Estimated by a model fitted to DFT

fluorite CaF2, B in place of one Ca atom paired with Ga replacing a Ca atom by estimated HSE06 (remark: shallow levels aren't counted) => 0/-2 charge-state transition energy above the VBM 7.9 eV
zinc-blende GaAs (space group F-43m), complex of Be replacing a Ga atom and Ca substituting for Ga by estimated HSE06 (remark: shallow levels aren't counted) => thermodynamic -1/-2 level above the valence band 0.27 eV
C (space group Fd-3m), Mg on C's site next to Sb on C's site by surrogate HSE06 (remark: shallow levels aren't counted) => transition level above valence band (+1/0) 3.18 eV
zinc-blende ZnSe, complex of one S atom in place of a host Se atom and an extra N atom between lattice sites at nearest-neighbour separation by ML-estimated HSE06 (remark: shallow levels aren't counted) => location of ε(+1/0) above the valence band edge 0.63 eV